Approximate values from a learned model.

Compound  Functional  Remark  Predicted Tauc gap energy E_T [eV]
amorphous Ge16Se55Te29  ML-r²SCAN with HSE06's shift  a learned potential made the glass; this method failed a lab check  1.12
amorphous B2O3-Li2O-SiO2 (molar ratio 47.7:32.4:19.8)  ML-r²SCAN with HSE06's shift  a learned potential made the glass; this method failed a lab check  7.24
amorphous Ag35Sn25Ga24Hf16 oxide  ML-r²SCAN with HSE06's shift  a learned potential made the glass; this method failed a lab check  2.63
amorphous GeO2-Y2O3 (molar ratio 84.4:15.6)  ML-r²SCAN with HSE06's shift  a learned potential made the glass; this method failed a lab check  4.63